Sc4SiS2 in I4/mmm, #139
functional: ML-r2SCAN
G: 49 GPa

Ni4AgGa4Al in P4/m
functional: ML-r2SCAN+rVV10
G: 54 GPa

CrRh2Pd2 in P-3m1, #164
functional: ML-r2SCAN
G: 79 GPa

K3TcN3 in P21/c, #14
functional: ML-r2SCAN
G: 17 GPa

Zr3Mg2Ir3In in Amm2, #38
functional: ML-r2SCAN
G: 45 GPa

LiDy3Zr24Sc8Ge16 in P3m1, #156
functional: ML-r2SCAN+rVV10
G: 63 GPa

Ni6HfO8 in Fm-3m, #225
functional: ML-r2SCAN+U+rVV10
G: 87 GPa

Ca4Ir2O7 in P21/c, #14
functional: ML-r2SCAN+U
G: 53 GPa

ZrNbWN5 in P-1, #2
functional: ML-r2SCAN
G: 79 GPa

Zr5Ta4C5N4 in I4/mmm
functional: ML-r2SCAN
G: 183 GPa

Be(NH2)F in Pmm2, #25
functional: ML-r2SCAN+rVV10
G: 26 GPa

MgCd4TeS4 in I-4, #82
functional: ML-r2SCAN+rVV10
G: 16 GPa

Ta6InPt3Rh2 in P4mm
functional: ML-r2SCAN
G: 87 GPa

Ba4AgIn3 in P4/mmm
functional: ML-r2SCAN
G: 14 GPa

Mg4B6O13 in I-43m, #217
functional: ML-r2SCAN
G: 93 GPa

Ta3Nb3In2 in R32, #155
functional: ML-r2SCAN
G: 34 GPa